Machine-learning estimates, not calculations

compound  space group  system  functional  remark  result
2H-tungsten disulfide  -  Sc–Zr complex (Sc$_{\mathrm{W}}$–Zr$_{\mathrm{W}}$)  estimated hybrid DFT (HSE06)  shallow levels aren't counted  transition level above valence band (-1/-2) 0.61 eV
diamond cubic silicon  -  interstitial F next to interstitial vanadium  ML-predicted hybrid DFT (HSE06)  shallow levels aren't counted  transition level above valence band (+2/+1) 0.05 eV
cubic zinc telluride  No. 216  Lu–W complex (Lu$_{\mathrm{Zn}}$–W$_{\mathrm{Zn}}$)  ML-estimated hybrid DFT (HSE06)  shallow levels aren't counted  transition level above valence band (+2/+1) 0.61 eV
4H-silicon carbide  No. 186  Te–vacancy complex (Te$_{\mathrm{C}}$–v$_{\mathrm{C}}$)  ML-hybrid DFT (HSE06)  shallow levels aren't counted  transition level above valence band (+2/+1) 1.64 eV
zinc-blende gallium arsenide  No. 216  Si–F complex (Si$_{\mathrm{As}}$–F$_{\mathrm{i}}$)  estimated hybrid DFT (HSE06)  shallow levels aren't counted  transition level above valence band (0/-2) 0.81 eV
alpha-quartz germania  No. 152  Ga–Hf complex (Ga$_{\mathrm{Ge}}$–Hf$_{\mathrm{Ge}}$)  ML-predicted hybrid DFT (HSE06)  shallow levels aren't counted  transition level above valence band (+1/0) 0.6 eV
InGaZnO4  P2/m  vacancy of Ga next to interstitial Fe, an ordered alloy  estimated hybrid DFT (HSE06)  shallow levels aren't counted  transition level above valence band (+3/+1) 0.44 eV
alpha-aluminum oxide  -  I–C complex (I$_{\mathrm{O}}$–C$_{\mathrm{i}}$)  ML-estimated hybrid DFT (HSE06)  shallow levels aren't counted  transition level above valence band (+5/+3) 1.74 eV
zinc-blende cadmium telluride  No. 216  Ge–Si complex (Ge$_{\mathrm{Cd}}$–Si$_{\mathrm{Cd}}$)  ML-hybrid DFT (HSE06)  shallow levels aren't counted  transition level above valence band (+4/+2) 0.27 eV
Si2N2O  Cmc21  Sr on Si's site next to Zn on Si's site  surrogate hybrid DFT (HSE06)  shallow levels aren't counted  transition level above valence band (-3/-4) 3.73 eV
alpha-quartz silica  -  As–O complex (As$_{\mathrm{Si}}$–O$_{\mathrm{Si}}$)  ML-hybrid DFT (HSE06)  shallow levels aren't counted  transition level above valence band (-2/-3) 6.23 eV
HfZrO4  Pc  Sr on Hf's site next to interstitial Co, an ordered alloy  ML-predicted hybrid DFT (HSE06)  shallow levels aren't counted  transition level above valence band (+1/0) 1.93 eV
diamond-cubic Ge  Fd-3m  interstitial Cr next to interstitial Na  surrogate hybrid DFT (HSE06)  shallow levels aren't counted  transition level above valence band (+2/+1) 0.35 eV
beta-gallium(III) oxide  -  Cl–Na complex (Cl$_{\mathrm{O}}$–Na$_{\mathrm{Ga}}$)  ML-hybrid DFT (HSE06)  shallow levels aren't counted  transition level above valence band (0/-1) 1.08 eV
rutile SnO2  P42/mnm  Ba on Sn's site next to Ga on Sn's site  ML-estimated hybrid DFT (HSE06)  shallow levels aren't counted  transition level above valence band (+1/0) 0.52 eV
bromellite (beryllium oxide)  -  Cd–Ga complex (Cd$_{\mathrm{Be}}$–Ga$_{\mathrm{O}}$)  ML-hybrid DFT (HSE06)  shallow levels aren't counted  transition level above valence band (-1/-2) 6.37 eV
wurtzite GaN  P63mc  Hf on Ga's site next to Li on Ga's site  estimated hybrid DFT (HSE06)  shallow levels aren't counted  transition level above valence band (0/-1) 0.73 eV
2H-molybdenum disulphide  -  As–In complex (As$_{\mathrm{Mo}}$–In$_{\mathrm{Mo}}$)  ML-predicted hybrid DFT (HSE06)  shallow levels aren't counted  transition level above valence band (-1/-2) 0.81 eV
cubic scandia  -  Cl incorporated on the O sublattice next to interstitial vanadium  ML-hybrid DFT (HSE06)  shallow levels aren't counted  transition level above valence band (+2/+1) 4.26 eV
diamond (carbon)  -  Cu–N complex (Cu$_{\mathrm{C}}$–N$_{\mathrm{C}}$)  ML-hybrid DFT (HSE06)  shallow levels aren't counted  transition level above valence band (0/-1) 2.29 eV
monoclinic HfO2  P21/c  S on O's site next to Y on Hf's site  estimated hybrid DFT (HSE06)  shallow levels aren't counted  transition level above valence band (-1/-2) 5.67 eV
β-silicon nitride  No. 176  C–Sn complex (C$_{\mathrm{Si}}$–Sn$_{\mathrm{Si}}$)  ML-predicted hybrid DFT (HSE06)  shallow levels aren't counted  transition level above valence band (-2/-4) 4.82 eV
hafnon (hafnium silicate)  -  Mg–Ti complex (Mg$_{\mathrm{Hf}}$–Ti$_{\mathrm{Hf}}$)  ML-estimated hybrid DFT (HSE06)  shallow levels aren't counted  transition level above valence band (-2/-3) 4.56 eV
monoclinic ZrO2  P21/c  Mg on Zr's site next to Y on Zr's site  ML-hybrid DFT (HSE06)  shallow levels aren't counted  transition level above valence band (-1/-3) 1.7 eV